Approximate values: calculated results with some random noise added.

The approximate r²SCAN+rVV10 with HSE06 band edges data give the n-type barrier height for I41/amd WB(001) on P63/mmc BaAgSb(10-10) (remark: this method failed a lab check: a barrier's change between two metals on one substrate) as about 0.54 eV.
The approximate r²SCAN+rVV10 with HSE06 band edges result for the n-type barrier height of NiAl(110)/La2SiO5(100) (X1 oxyorthosilicate structure) is 3.25 eV.
Here the n-type barrier height for the HfRh–GaN(10-10) interface (remark: this method failed its lab check) is given by approximate r²SCAN with HSE06 band edges as 0.40 eV.
As for monoclinic Co2Al9(101) on tetragonal ZrO2(101) (remark: this method failed a lab check: a barrier's change between two metals on one substrate), the n-type barrier height with approximate r²SCAN+rVV10 with HSE06 band edges comes out at about 1.58 eV.
The value we adopt for the approximate r²SCAN with HSE06 band edges n-type barrier height of the Pt–O-terminated diamond(001) interface (remark: this method failed its lab check) is about 1.81 eV.
Going by approximate r²SCAN with HSE06 band edges, the n-type barrier height for the Ti–diamond(001) interface (remark: this method failed its lab check) should be about 3.43 eV.
Within approximate r²SCAN with HSE06 band edges, the n-type barrier height for the CoGa–GaN(000-1) interface (remark: this method failed its lab check) comes to 1.2 eV.
The approximate r²SCAN with HSE06 band edges data give the n-type barrier height for the Zr5Ge3–InP(110) interface (remark: this method failed its lab check) as 0.15 eV.
